{"compound": "W(110)/MgO(001)", "method": "ML-r²SCAN+rVV10 with HSE06 band edges", "Ec − EF at the interface [eV]": 3.28}
{"compound": "Na2Hg2PdI8", "space_group": "C2/m", "method": "ML-r²SCAN+rVV10", "remark": "without LO-TO splitting", "top zone-centre optical mode [cm^-1]": 209}
{"compound": "amorphous barium silicon hafnium zirconium oxynitride (Si/(Ba+Si+Hf+Zr) = 0.25, Hf/(Ba+Si+Hf+Zr) = 0.12, Zr/(Ba+Si+Hf+Zr) = 0.1, N/(N+O) = 0.09)", "method": "ML-r²SCAN+rVV10", "remark": "a learned potential made the glass", "density [g cm⁻³]": 5.31}
{"compound": "NbGe2/GaP(100) Schottky contact", "method": "ML-r²SCAN with HSE06 band edges", "remark": "this method failed a lab check", "Ec − EF at the interface [eV]": 1.18}
{"compound": "Hf2ZrNbN", "space_group": "P4/mmm, No. 123", "method": "ML-r2SCAN meta-GGA", "Drude plasma frequency [eV]": 4.69}
{"compound": "CaZn3Sb3", "space_group": "P63/m, No. 176", "system": "Ca–Sb antisite pair, charge: 0", "method": "ML-r2SCAN meta-GGA", "energy cost of swapping two nearby atoms [eV]": 1.66}
{"compound": "Na4Ca2In3TcH18", "space_group": "P2/c, No. 13", "method": "ML-r2SCAN meta-GGA", "formation energy per atom [eV atom⁻¹]": -0.27}
{"compound": "Hf2Ta3Ag10Te20Au5", "space_group": "P-42m", "method": "ML-r²SCAN+rVV10", "estimated bandgap [eV]": 1.11}
{"compound": "Gd2ZnO4", "space_group": "C2/m, No. 12", "method": "ML-r²SCAN and HSE06", "low-frequency dielectric constant": 16.9}
{"compound": "Sr6Ca3La3Bi3Pt10", "space_group": "C2/c, No. 15", "method": "ML-HSE06 hybrid DFT", "estimated bandgap [eV]": 0.00}
{"compound": "MgGa2/4H-SiC(0001) Schottky contact", "method": "ML-r2SCAN meta-GGA", "energy per unit interface area [J/m2]": 1.40}
{"compound": "amorphous Ni35Co57B8", "method": "ML-r2SCAN meta-GGA", "remark": "a learned potential made the glass; the modulus is about 15% above a fully relaxed glass's", "modulus of elasticity [GPa]": 144}
{"compound": "SnGe7S8", "space_group": "R3m, No. 160", "system": "S vacancy defect, in the growth that favours it most", "method": "ML-r²SCAN+rVV10 with HSE06 band edges", "remark": "further charges may be stable", "defect formation energy with EF halfway between the VBM and CBM [eV]": 1.68}
{"compound": "PBr3", "space_group": "Pnma, No. 62", "method": "ML-r²SCAN+rVV10", "mh [mₑ]": 2.45}
{"compound": "K5Rb3TcBr12", "space_group": "R-3m, No. 166", "method": "ML-r²SCAN+rVV10", "estimated bandgap [eV]": 2.14}
{"compound": "a-Se0.41Ge0.23Si0.21Ag0.15", "method": "ML-r²SCAN with HSE06's shift", "remark": "a learned potential made the glass; this method failed a lab check", "estimated optical band gap Eg from the Tauc plot [eV]": 0.74}
{"compound": "a-B2Si2O7–4H-SiC interface", "method": "ML-r²SCAN with hybrid band edges", "remark": "a learned potential made the glass; this method failed a lab check", "conduction band offset (B2Si2O7 minus 4H-SiC) [eV]": 3.59}
{"compound": "K3GdSb2", "space_group": "P-3m1, No. 164", "system": "(10-11) facet", "method": "ML-r2SCAN meta-GGA", "ionization potential [eV]": 2.49}
{"compound": "CsLi2Gd2TlS6", "space_group": "I4mm, No. 107", "method": "ML-r2SCAN meta-GGA", "average electron effective mass [mₑ]": 0.39}
{"compound": "Na2La2B2TeO10", "space_group": "P21/c, No. 14", "method": "ML-HSE06 hybrid DFT", "high-frequency dielectric constant ε∞": 3.12}
{"compound": "Ti2In5/3C-SiC(110) Schottky contact", "method": "ML-r²SCAN with HSE06 band edges", "remark": "this method failed a lab check", "Ec − EF at the interface [eV]": 0.52}
{"compound": "Pt3Y/a-HfO2 gate stack", "method": "ML-r2SCAN meta-GGA", "remark": "a learned potential made the glass", "unrelaxed work of separation [J/m2]": 2.53}
{"compound": "TlLaTeF6", "space_group": "P-43m, No. 215", "system": "(211) facet, from the bulk band edges", "method": "ML-HSE06 hybrid DFT", "ionization potential [eV]": 6.93}
{"compound": "CoNiGa2", "space_group": "Fm-3m, No. 225", "system": "(111) facet", "method": "ML-r2SCAN meta-GGA", "surface energy σ [J/m2]": 1.65}